Pd<sub>4</sub>CaSi (#191) was studied in ML-DFT (r2SCAN), where its atomic volume equals 17.3 A^3/atom.

Np2Ta3Ge4Ir4C2 (P1) was studied in ML-DFT (r2SCAN), where its atomic volume equals 16.5 A^3/atom.

IrMgBiCuO<sub>6</sub> (#146) was studied in ML-hybrid DFT (HSE06), where its atomic volume equals 11.6 A^3/atom.

Within ML-DFT (r2SCAN), Pt<sub>2</sub>Rh<sub>5</sub>V (#139) is found to have an atomic volume of 14.0 A^3/atom.

Within ML-DFT (r2SCAN), AlW3N5 (P4/nmm) is found to have an atomic volume of 10.25 A^3/atom.

Li2NiSr(PO4)2 (P21/m) was studied in ML-r2SCAN+U, where its atomic volume equals 11.1 A^3/atom.

Within ML-DFT (r2SCAN), LiSrAgAs2 (I-4m2) is found to have an atomic volume of 21.6 A^3/atom.

Within ML-DFT (r2SCAN), Pd<sub>3</sub>Ga<sub>4</sub>Zr<sub>9</sub>Ba<sub>2</sub> (#14) is found to have an atomic volume of 23.1 A^3/atom.

Al<sub>9</sub>PdBa (#194) was studied in ML-DFT (r2SCAN), where its atomic volume equals 19.4 A^3/atom.

La3Al2Si2 (Immm) was studied in ML-DFT (r2SCAN), where its atomic volume equals 25.9 A^3/atom.

Within ML-DFT (r2SCAN), Ti<sub>5</sub>Al<sub>2</sub>Si<sub>2</sub>N<sub>10</sub> (#164) is found to have an atomic volume of 9.92 A^3/atom.

Within ML-r2SCAN+rVV10, MnAl<sub>3</sub>Sb<sub>6</sub> (#57) is found to have an atomic volume of 26.6 A^3/atom.

Within ML-DFT (r2SCAN), PtRhNiNb (#229) is found to have an atomic volume of 14.1 A^3/atom.

Within ML-DFT (r2SCAN), AlLiF<sub>4</sub> (#60) is found to have an atomic volume of 9.53 A^3/atom.

Within ML-DFT (r2SCAN), ordered In<sub>1.5</sub>Ga<sub>4.5</sub>Sn (#71) is found to have an atomic volume of 21.7 A^3/atom.

Within ML-r2SCAN+rVV10, Bi<sub>4</sub>Zr<sub>3</sub>Sr<sub>4</sub>Ba<sub>4</sub>O<sub>24</sub> (#139) is found to have an atomic volume of 14.9 A^3/atom.

Within ML-r2SCAN+rVV10, Sn<sub>4</sub>In<sub>7</sub>Cd<sub>4</sub>CoP<sub>16</sub> (#82) is found to have an atomic volume of 24.5 A^3/atom.

Within ML-DFT (r2SCAN), Zn<sub>5</sub>Cu<sub>4</sub>Au (#123) is found to have an atomic volume of 13.0 A^3/atom.

Within ML-r2SCAN+rVV10, Ca2ZnP2 (Cmc21) is found to have an atomic volume of 21.8 A^3/atom.

Within ML-DFT (r2SCAN), TmCuAl (Pnma) is found to have an atomic volume of 18.3 A^3/atom.

Within ML-DFT (r2SCAN), Pt<sub>2</sub>MgLa (#194) is found to have an atomic volume of 21.4 A^3/atom.

Ba2RhZn3Ge4 (P-4m2) was studied in ML-DFT (r2SCAN), where its atomic volume equals 21.3 A^3/atom.

CaY2Mg2Ru2Au2 (P-43n) was studied in ML-DFT (r2SCAN), where its atomic volume equals 20.0 A^3/atom.

Within ML-DFT (r2SCAN), Ba<sub>2</sub>Se (#166) is found to have an atomic volume of 50.5 A^3/atom.

Within ML-DFT (r2SCAN), SrScFeO6 (C2/m) is found to have an atomic volume of 13.0 A^3/atom.

Within ML-DFT (r2SCAN), Hf<sub>16</sub>C<sub>5</sub>P<sub>3</sub> (#166) is found to have an atomic volume of 17.2 A^3/atom.

Within ML-DFT (r2SCAN), GaCd<sub>2</sub>KO<sub>4</sub> (#121) is found to have an atomic volume of 15.4 A^3/atom.

Sc18Ti6Mn2Pd11Ru15 (R-3m) was studied in ML-DFT (r2SCAN), where its atomic volume equals 16.3 A^3/atom.

Mg<sub>24</sub>Ga<sub>2</sub>As<sub>13</sub>S<sub>13</sub> (#146) was studied in ML-HSEsol, where its atomic volume equals 21.2 A^3/atom.

NbLa<sub>3</sub>O<sub>7</sub> (#2) was studied in ML-DFT (r2SCAN), where its atomic volume equals 15.1 A^3/atom.

Within ML-DFT (r2SCAN), AlAuPd<sub>6</sub> (#63) is found to have an atomic volume of 15.0 A^3/atom.

Within ML-hybrid DFT (HSE06), Sr2La2O5 (Cmce) is found to have an atomic volume of 16.1 A^3/atom.